Estimated by a model fitted to DFT

Q: What does ML-predicted HSE06 give for P on Si's site next to a vacancy of Si in 4H-SiC?
A: The fixed-charge binding energy for P_Si(+1) + v_Si(-2) → P_Si–v_Si(-1) is 1.23 eV.

Task: estimate the ML-HSE06 result for an interstitial O atom and an extra Be atom between lattice sites on neighbouring sites in diamond cubic Si [Fd-3m].
Answer: binding energy of the complex formed via Be_i(0) + O_i(0) → Be_i–O_i(0) 0.74 eV

Task: estimate the ML-HSE06 result for the first-neighbour pair formed by Fe occupying one Hf site and one N atom in an interstitial position in monoclinic HfO2 [P21/c].
Answer: binding energy (positive if they attract) (Fermi level at the host's own trapped hole's level) 0.38 eV

Task: estimate the ML-predicted HSE06 result for the first-neighbour pair formed by Ca occupying one Zn site and the Te-on-O substitution in wurtzite ZnO.
Answer: energy lowering upon pairing, Ca_Zn(0) + Te_O(+2) → Ca_Zn–Te_O(+2) 0.31 eV

Q: What does ML-predicted HSE06 give for interstitial Co, q = +3 in tetragonal ZrO2?
A: The migration barrier is 2.64 eV.

Task: estimate the ML-predicted HSE06 result for substitutional Ti on the Al site next to substitutional Sr on the Al site in θ-Al2O3 (remark: shallow levels aren't counted).
Answer: E(0/-1) − E_VBM 4.34 eV

Task: estimate the ML-HSE06 result for Al on the Ga site paired with Ta at a Ga site in β-Ga2O3 [C2/m] (remark: shallow levels aren't counted).
Answer: energy of the +1/0 transition above the valence band top 3.85 eV

Task: estimate the ML-predicted HSE06 result for As on Ti's site next to a vacancy of Ti in anatase TiO2 [I41/amd].
Answer: equilibrium binding energy at the host's own trapped hole's level 0.8 eV

Q: What does ML-predicted HSE06 give for the 1NN complex of a single C atom replacing As with Mg at a site normally held by Ga in zinc-blende GaAs?
A: The binding energy with pair and constituents neutral is -0.15 eV.

Q: What does ML-predicted HSE06 give for a nearest-neighbor pair of sulfur replacing a nitrogen atom and manganese in place of one gallium atom in wurtzite GaN [P63mc]?
A: The binding energy for E_F pinned at the valence band's top is -0.56 eV.

Q: What does ML-predicted HSE06 give for the first-neighbour pair formed by the Ta_Ge substitutional defect and the V_Ge defect in hexagonal GeO2?
A: The energy lowering upon pairing, Ta_Ge(+1) + v_Ge(-2) → Ta_Ge–v_Ge(-1) is 2.98 eV.

Task: estimate the ML-HSE06 result for the nearest-neighbour configuration of K occupying one Si site and Sn on the Si sublattice in alpha-quartz SiO2 [P3221].
Answer: binding energy (positive if they attract) (K_Si(-3) + Sn_Si(0) → K_Si–Sn_Si(-3)) 0.12 eV

Task: estimate the ML-HSE06 result for boron in place of one carbon atom paired with a vacant carbon site in C [Fd-3m] (remark: shallow levels aren't counted).
Answer: transition level above valence band (+1/0) 0.94 eV

Q: What does ML-predicted HSE06 give for the V_B-Ni_i pair in cubic BN?
A: The pair binding energy for a Fermi level at mid-gap is 6.01 eV.

Task: estimate the ML-predicted HSE06 result for a complex of B at a site normally held by Al and As on the Al sublattice at nearest-neighbour separation in wurtzite AlN.
Answer: binding energy (attraction positive) for As_Al(-2) + B_Al(0) → As_Al–B_Al(-2) 0.77 eV

Q: What does ML-estimated HSE06 give for a magnesium atom occupying a zinc site next to a Mn_i interstitial in zinc-blende ZnS [F-43m]?
A: The energy gain upon Mg_Zn(0) + Mn_i(+2) → Mg_Zn–Mn_i(+2) is 0.16 eV.